Surrogate-model predictions

surrogate r²SCAN+rVV10 gives Pnma NiSi(001) on P63/mmc Hf2S(10-12) a work of separation of 3.5 J/m². surrogate r²SCAN+rVV10 predicts that a ScTaO4(010)/BaCl2(001) junction has a work of separation of 0.6 J/m². surrogate r²SCAN+rVV10 predicts that a Zr5Si3(10-10)/orthorhombic BaTiO3(010) junction (remark: this method failed a lab check: work of separation) has a work of separation of 2.4 J/m². surrogate r²SCAN+rVV10 gives a CoPt(101)/Nb3B2(111) junction a work of separation of 4.6 J/m². surrogate r²SCAN+rVV10 predicts that Pm-3m ScPt3(111) on P4/mmm PdHg(110) has a work of separation of 2.7 J/m². surrogate r²SCAN+rVV10 predicts that a CoGa(110)/PbClF(001) junction (remark: this method failed a lab check: work of separation) has a work of separation of 0.4 J/m². surrogate r²SCAN+rVV10 gives P-421m BaS3(100) on P63mc InN(0001)B a work of separation of 1.4 J/m². surrogate r²SCAN+rVV10 gives a FeAs2(010)/Ba5Nb4O15(0001) junction a work of separation of 0.4 J/m².